Rough figures, taken from calculations and perturbed at random

WSe2 [P63/mmc], vacancy-mediated O diffusion, bulk 2H, on Se's site, paired with a vacancy of Se, charge 0
functional: approximate HSE06
hopping barrier for long-range diffusion (within the (0 0 1) plane): 3.12 eV

bixbyite In2O3, fluorine substituting for oxygen paired with substitutional molybdenum on the indium sublattice
functional: approximate HSE06
+3/+2 level below the conduction band minimum: 0.89 eV

diamond cubic Si [Fd-3m], substitutional Se on the Si site immediately neighbouring H at an interstitial site
functional: approximate HSE06
binding energy for Se_Si(0) + H_i(+1) → Se_Si–H_i(+1): 1.86 eV

bulk hexagonal BN, C on B's site next to Si on B's site
functional: approximate HSE06
complex binding energy with E_F at the valence band's top: -0.64 eV

beta-Ga2O3 [C2/m], Ti on Ga's site next to interstitial H
functional: approximate HSE06
binding energy for Ti_Ga(+1) + H_i(+1) → Ti_Ga–H_i(+2): 0.05 eV

InGaZnO4 [P2/m], nearest-neighbour pair of one Al atom in place of a host Zn atom and the N-on-O substitution, an ordered alloy
functional: approximate HSE06
transition level above valence band (+1/0): 0.98 eV

wurtzite AlN [P63mc], Ge on Al's site next to Li on Al's site
functional: approximate HSE06
reaction energy gain for Ge_Al(+1) + Li_Al(-1) → Ge_Al–Li_Al(0): 0.71 eV

monoclinic ZrO2 [P21/c], Ga on Zr's site next to Mg on Zr's site
functional: approximate HSE06
remark: the host may rearrange around Ga_Zr–Mg_Zr(-1)
energy of the -1/-3 transition above the valence band top: 1.29 eV

2H-MoS2 [P63/mmc], Cl_S-F_S complex
functional: approximate HSE06
remark: Cl_S–F_S(+2) has its parts in two layers
thermodynamic +2/+1 level above the valence band: 0.72 eV

zinc-blende GaAs [F-43m], Ga on As's site next to Mg on Ga's site
functional: approximate HSE06
position of the -1/-2 level above the VBM: 1.29 eV

rhombohedral LaAlO3 [R-3c], N substituting for O and N occupying one O site side by side
functional: approximate HSE06
remark: the host may rearrange around N_O(+2)
reaction energy gain for N_O(+2) + N_O(+2) → N_O–N_O(+4): 3.64 eV

β-Si3N4, Hf on Si's site next to Si on N's site
functional: approximate HSE06
remark: Hf_Si–Si_N(+3) may not be converged
binding energy of the complex formed via Hf_Si(0) + Si_N(+2) + h⁺ → Hf_Si–Si_N(+3): 2.88 eV

ZnSe, interstitially diffusing N, q = +1, zinc-blende, unpaired electrons: 2
functional: approximate r2SCAN
remark: If the spin changes on the way, to 0 unpaired electrons, the barrier in r2SCAN could be as low as 0.99 eV; If the spin changes on the way, to 0 unpaired electrons, the barrier in HSE06 could be as low as 1.06 eV; In r2SCAN, in the smaller cell, this record's own spin lies at only 0.99 eV at the highest saddle of the path with 0 unpaired electrons
diffusion barrier (in all three dimensions): 1.09 eV

Al2O3 [R-3c], H migration by the interstitial mechanism, corundum, charge +1
functional: approximate r2SCAN
migration barrier (in all three dimensions): 0.53 eV

Hf0.5Zr0.5O2 in hafnia's polar orthorhombic form, with Hf and Zr in alternate (001) planes, Al on Hf's site next to Ga on Hf's site
functional: approximate HSE06
reaction energy gain for Al_Hf(-1) + Ga_Hf(-1) → Al_Hf–Ga_Hf(-2): 0.25 eV

zinc-blende AlAs [F-43m], single Si atom replacing Al directly beside an empty As lattice site
functional: approximate HSE06
remark: Si_Al–v_As can rearrange into a lower defect
energy gain upon Si_Al(+1) + v_As(+1) → Si_Al–v_As(+2): 0.08 eV